Estimates from a network trained on simulations for real and hypothetical materials (not simulated directly).

With ML-r2SCAN shifted to the HSE06 gap, we obtain for tetragonal LaYSb₂O₈ in I4̄, no. 82 an index of refraction n for 589 nm light of 2.00.
Calculations on orthorhombic ZrHf₄Ni₂ in Cmmm, no. 65 with ML-r2SCAN meta-GGA yield a N(E_F) of 0.97 per eV per atom.
With ML-r2SCAN meta-GGA, we obtain for tetragonal Al₁₀GaNi₁₀Ge₁₂ in I4/mmm, no. 139 a maximum local magnetic moment of 0.261 μ_B.
With ML-r2SCAN+SOC, we obtain for trigonal Zn₄Bi₂O₉ in P3̄c1, no. 165 a spin splitting of the conduction band of 0.0 meV.